SnB₄O₇ (Pmn2₁), F atom occupying an O lattice site, in the growth regime where the defect forms most readily by ML-r2SCAN with HSE06 band edges (remark: further charges may be stable) -> charge-state 0 formation energy (EF at the VB maximum) 3.42 eV
BiPO₄ (C2/c), Ho atom occupying a Bi lattice site, in the growth regime where the defect forms most readily by ML-r2SCAN with HSE06 band edges (remark: further charges may be stable) -> charge-state 0 formation energy (EF at the VB maximum) 0.33 eV
ZnInPS (R3m), P-on-S antisite, in the growth regime where the defect forms most readily by ML-r2SCAN+rVV10 with HSE06 band edges (remark: further charges may be stable) -> charge-state 0 formation energy (EF at the VB maximum) 0.91 eV
Sr₂SiO₄ (P2₁/c), O self-interstitial, in the growth regime where the defect forms most readily by ML-r2SCAN with HSE06 band edges (remark: further charges may be stable) -> charge-state 0 formation energy (EF at the VB maximum) 2.20 eV
Ag₂ZnSiTe₄ (I-42m), Li atom occupying a Zn lattice site, in the growth regime where the defect forms most readily by ML-r2SCAN+rVV10 with HSE06 band edges (remark: further charges may be stable) -> charge-state 0 formation energy (EF at the VB maximum) 0.33 eV
BaSe (Fm-3m), As atom occupying a Se lattice site, in the growth regime where the defect forms most readily by ML-r2SCAN+rVV10 with HSE06 band edges (remark: further charges may be stable) -> charge-state 0 formation energy (EF at the VB maximum) 1.00 eV
CsHf2V3O12 (P213), Hf vacancy, in the growth that favours it most by ML-r2SCAN with HSE06 band edges (remark: further charges may be stable) -> charge-state 0 formation energy (EF at the VB maximum) 7.20 eV
GaAl₃N₄ (Cm), Fe atom occupying a Ga lattice site, in the growth regime where the defect forms most readily by ML-r2SCAN with HSE06 band edges (remark: further charges may be stable) -> charge-state 0 formation energy (EF at the VB maximum) 1.33 eV
Cu₂HgGeSeS₃ (Cm), Ni atom occupying a Cu lattice site, in the growth regime where the defect forms most readily by ML-r2SCAN with HSE06 band edges (remark: further charges may be stable) -> charge-state 0 formation energy (EF at the VB maximum) 0.72 eV
InAlSb2 (R3m), N on Sb's site, in the growth that favours it most by ML-r2SCAN+rVV10 with HSE06 band edges (remark: further charges may be stable) -> charge-state 0 formation energy (EF at the VB maximum) 2.82 eV
Ca₂Ta₂InGa₄S₁₃ (P-1), Ta monovacancy, in the growth regime where the defect forms most readily by ML-r2SCAN with HSE06 band edges (remark: further charges may be stable) -> charge-state 0 formation energy (EF at the VB maximum) 1.82 eV
Sr3Si2As4 (C2/c), N on As's site, in the growth that favours it most by ML-r2SCAN+rVV10 with HSE06 band edges (remark: further charges may be stable) -> charge-state 0 formation energy (EF at the VB maximum) 1.81 eV
La₂Ag₂O₂TeSe (P4mm), Mg atom occupying a La lattice site, in the growth regime where the defect forms most readily by ML-r2SCAN with HSE06 band edges (remark: further charges may be stable) -> charge-state 0 formation energy (EF at the VB maximum) 1.79 eV
SrO (Fm-3m), Pd on Sr's site, in the growth that favours it most by ML-r2SCAN with HSE06 band edges (remark: further charges may be stable) -> charge-state 0 formation energy (EF at the VB maximum) 1.82 eV
Ra3Cr2Se6 (R-3c), Se on Cr's site, in the growth that favours it most by ML-r2SCAN with HSE06 band edges (remark: further charges may be stable) -> charge-state 0 formation energy (EF at the VB maximum) 1.60 eV
ZnIn₄As₄Se (R3m), N atom occupying a Se lattice site, in the growth regime where the defect forms most readily by ML-r2SCAN+rVV10 with HSE06 band edges (remark: further charges may be stable) -> charge-state 0 formation energy (EF at the VB maximum) 2.29 eV
chalcopyrite InGaAs₂, Mg atom occupying a Ga lattice site, in the growth regime where the defect forms most readily by ML-r2SCAN+rVV10 with HSE06 band edges (remark: further charges may be stable) -> charge-state 0 formation energy (EF at the VB maximum) 0.85 eV
Ga₂SbP (P2₁/c), Sb-on-P antisite, in the growth regime where the defect forms most readily by ML-r2SCAN+rVV10 with HSE06 band edges (remark: further charges may be stable) -> charge-state 0 formation energy (EF at the VB maximum) 0.00 eV
CaSeO₄ (Cmcm), H interstitial, in the growth regime where the defect forms most readily by ML-r2SCAN with HSE06 band edges (remark: further charges may be stable) -> charge-state 0 formation energy (EF at the VB maximum) 1.84 eV
RbTmS₂ (R-3m), Rb self-interstitial, in the growth regime where the defect forms most readily by ML-r2SCAN+rVV10 with HSE06 band edges (remark: further charges may be stable) -> charge-state 0 formation energy (EF at the VB maximum) 3.64 eV
IrSe2 (Pnma), F on Se's site, in the growth that favours it most by ML-r2SCAN with HSE06 band edges (remark: further charges may be stable) -> charge-state 0 formation energy (EF at the VB maximum) 1.15 eV
InGaAlSb₃ (Imm2), Mn atom occupying a Sb lattice site, in the growth regime where the defect forms most readily by ML-r2SCAN+rVV10 with HSE06 band edges (remark: further charges may be stable) -> charge-state 0 formation energy (EF at the VB maximum) 1.44 eV
CdZnSe₂ (Cm), Sm atom occupying a Cd lattice site, in the growth regime where the defect forms most readily by ML-r2SCAN+rVV10 with HSE06 band edges (remark: further charges may be stable) -> charge-state 0 formation energy (EF at the VB maximum) 1.82 eV
BaWSeO5F2 (P21/c), W on Se's site, in the growth that favours it most by ML-r2SCAN with HSE06 band edges (remark: further charges may be stable) -> charge-state 0 formation energy (EF at the VB maximum) 4.03 eV
MgSnAsP (I212121), B on Sn's site, in the growth that favours it most by ML-r2SCAN+rVV10 with HSE06 band edges (remark: further charges may be stable) -> charge-state 0 formation energy (EF at the VB maximum) 2.82 eV
ZnP₂S₆ (C2/c), Dy atom occupying a Zn lattice site, in the growth regime where the defect forms most readily by ML-r2SCAN with HSE06 band edges (remark: further charges may be stable) -> charge-state 0 formation energy (EF at the VB maximum) 1.96 eV
Ag₂CdSiS₂Se₂ (C2), Si monovacancy, in the growth regime where the defect forms most readily by ML-r2SCAN+rVV10 with HSE06 band edges (remark: further charges may be stable) -> charge-state 0 formation energy (EF at the VB maximum) 2.45 eV
C₅H₈N₁₂O₅ (P-1), O self-interstitial, in the growth regime where the defect forms most readily by ML-r2SCAN with HSE06 band edges (remark: further charges may be stable) -> charge-state 0 formation energy (EF at the VB maximum) 1.68 eV
LiCuO (I4/mmm), Cl atom occupying an O lattice site, in the growth regime where the defect forms most readily by ML-r2SCAN with HSE06 band edges (remark: further charges may be stable) -> charge-state 0 formation energy (EF at the VB maximum) 3.04 eV
Cs₃Tl₃Ge₇Te₁₈ (I-4), F atom occupying a Te lattice site, in the growth regime where the defect forms most readily by ML-r2SCAN+rVV10 with HSE06 band edges (remark: further charges may be stable) -> charge-state 0 formation energy (EF at the VB maximum) 1.17 eV
Zn₆Te₃Se₂S (Cm), Gd atom occupying a Te lattice site, in the growth regime where the defect forms most readily by ML-r2SCAN+rVV10 with HSE06 band edges (remark: further charges may be stable) -> charge-state 0 formation energy (EF at the VB maximum) 3.41 eV
BiMnIn₂S₆ (P-1), H interstitial, in the growth regime where the defect forms most readily by ML-r2SCAN+rVV10 with HSE06 band edges (remark: further charges may be stable) -> charge-state 0 formation energy (EF at the VB maximum) 1.07 eV